Estimated by a model fitted to DFT

Formula  Symmetry  System  Theory  Remark  Result
AlN  -  defect pair of Li substituting for Al and Fe substituting for Al  surrogate HSE  shallow levels aren't counted  trap depth E$_c$ − E$_t$ (0/-) 4.46 eV
garnet Y$_3$Al$_5$O$_{12}$  -  Fe interstitial migration, charge state 0  estimated HSE  -  migration barrier 0.49 eV
HfO2  Pca21  interstitial C next to interstitial Co  ML-estimated HSE  shallow levels aren't counted  trap level E$_t$ − E$_v$ (3-/4-) 6.08 eV
zircon-type HfSiO$_4$  -  migration of the As$_{\mathrm{O}}$–V$_{\mathrm{O}}$ pair, charge state -1  estimated HSE  -  migration barrier 4.14 eV
GaN  -  defect pair of Re substituting for Ga and C substituting for N  estimated HSE  -  binding energy (neutral pair from neutral constituents, energy cost of separating the pair) 2.78 eV
monoclinic HfZrO$_4$  Pc, no. 7  defect pair of Y substituting for Zr and Be substituting for Hf, alloy with ordered site occupancy  ML-predicted HSE  -  binding energy (Be$_{\mathrm{Hf}}^{+}$ + Y$_{\mathrm{Zr}}^{-}$ -> (Be$_{\mathrm{Hf}}$–Y$_{\mathrm{Zr}}$)$^{0}$, energy cost of separating the pair) 1.18 eV
α-Al$_2$O$_3$  R-3c, no. 167  defect pair of Y substituting for Al and Hf substituting for Al  ML-HSE  shallow levels aren't counted  trap level E$_t$ − E$_v$ (0/-) 7.06 eV
ZnTe  -  Cr interstitial migration, charge state +3  ML-predicted r²SCAN  -  migration barrier 1.16 eV
BN  P63/mmc  Ru migration by the interstitial mechanism, hexagonal, charge 0  ML-r²SCAN  -  migration barrier 0.36 eV
tungstenite (WS$_2$)  P6$_3$/mmc, no. 194  defect pair of an interstitial Be atom and Re substituting for W  estimated HSE  shallow levels aren't counted  trap level E$_t$ − E$_v$ (2+/+) 0.09 eV
ZnO  -  defect pair of an interstitial Li atom and Ta substituting for Zn  ML-HSE  shallow levels aren't counted  trap level E$_t$ − E$_v$ (4+/3+) 1.39 eV
diamond cubic Si  Fd-3m  interstitial H next to interstitial Na  ML-HSE  -  binding energy (neutral pair from neutral constituents, energy cost of separating the pair) 1.5 eV
tetragonal SrTiO$_3$  -  defect pair of a Sr vacancy and Hf substituting for Ti  estimated HSE  -  binding energy (Hf$_{\mathrm{Ti}}^{0}$ + V$_{\mathrm{Sr}}^{0}$ + h⁺ -> (Hf$_{\mathrm{Ti}}$–V$_{\mathrm{Sr}}$)$^{+}$, energy cost of separating the pair) 0.21 eV
monoclinic Ga$_2$O$_3$  -  defect pair of Si substituting for Ga and Mo substituting for Ga  ML-HSE  shallow levels aren't counted  trap level E$_t$ − E$_v$ (3+/2+) 1.78 eV
4H-SiC  P6$_3$mc, no. 186  defect pair of Bi substituting for Si and B substituting for C  surrogate HSE  shallow levels aren't counted  trap level E$_t$ − E$_v$ (+/0) 0.24 eV
Ge  Fd-3m  Fe migration by the vacancy mechanism, diamond-cubic, on Ge's site, paired with a vacancy of Ge, charge +3  ML-predicted HSE  -  migration barrier 1.31 eV
InP  -  defect pair of an interstitial Co atom and Mg substituting for In  estimated HSE  -  binding energy (Mg$_{\mathrm{In}}^{-}$ + Co$_{\mathrm{i}}^{2+}$ -> (Mg$_{\mathrm{In}}$–Co$_{\mathrm{i}}$)$^{+}$, energy cost of separating the pair) 0.86 eV
α-quartz SiO$_2$  -  migration of the N$_{\mathrm{O}}$–V$_{\mathrm{O}}$ pair, charge state +3  ML-estimated r²SCAN  -  migration barrier 3.25 eV
rutile GeO2  P42/mnm  S on O's site next to interstitial Cu  estimated HSE  shallow levels aren't counted  trap depth E$_c$ − E$_t$ (5+/4+) 3.62 eV
zinc-blende ZnS  -  defect pair of P substituting for Zn and P substituting for S  ML-predicted HSE  -  binding energy (P$_{\mathrm{S}}^{+}$ + P$_{\mathrm{Zn}}^{+}$ -> (P$_{\mathrm{S}}$–P$_{\mathrm{Zn}}$)$^{2+}$, energy cost of separating the pair) 0.64 eV
bixbyite Sc$_2$O$_3$  -  Br interstitial migration, charge state +3  ML-predicted r²SCAN  -  migration barrier 1.78 eV
MgO  -  defect pair of a Mg vacancy and I substituting for O  estimated HSE  shallow levels aren't counted  trap level E$_t$ − E$_v$ (+/-) 1.8 eV
hexagonal La2O3  P-3m1  Ca on La's site next to Re on La's site  ML-predicted HSE  -  binding energy (Ca$_{\mathrm{La}}^{-}$ + Re$_{\mathrm{La}}^{3+}$ -> (Ca$_{\mathrm{La}}$–Re$_{\mathrm{La}}$)$^{2+}$, energy cost of separating the pair) 0.58 eV
Al  -  migration of the N$_{\mathrm{Al}}$–V$_{\mathrm{Al}}$ pair  ML-estimated r²SCAN  -  migration barrier 1.42 eV